# Predictions of a model fitted to DFT for real and hypothetical materials

Task: estimate the ML-r2SCAN meta-GGA result for La2PdGe3 (P6/mmm).
Answer: resistivity–mean free path product along the best axis 23 ×10⁻¹⁶ Ω m²

Q: What does ML-r2SCAN+rVV10 give for SrCa2SbP (P4mm)?
A: The pressure coefficient of the band gap dE_g/dP is -9 meV/GPa.

Task: estimate the ML-r2SCAN meta-GGA result for ordered Rb1.5K0.5ZnSn (Pm).
Answer: predicted direct gap E_g^dir 0.7 eV

Task: estimate the ML-r2SCAN meta-GGA result for Ba2In7Si (P-4m2).
Answer: interband part of Im ε(ω) at a photon energy of 1 eV 27

Q: What does ML-r2SCAN+rVV10 give for TiSn3Ge2S7 (Pnma)?
A: The vibrational Helmholtz energy A_vib at 600 K is -163 meV atom⁻¹.

Task: estimate the ML-r2SCAN meta-GGA result for Ti6O7 (R-3).
Answer: vibrational Helmholtz energy A_vib at 298 K 48 meV atom⁻¹

Task: estimate the ML-r2SCAN meta-GGA result for Cr2FeIrO (Pmm2).
Answer: stiffness matrix element C13 99 GPa

Q: What does ML-r2SCAN shifted to the HSE06 gap give for Na3Mg2US6 (C2/m)?
A: The lowest photon energy with direct absorption coefficient α_dir ≥ 10 μm⁻¹ is 3.8 eV.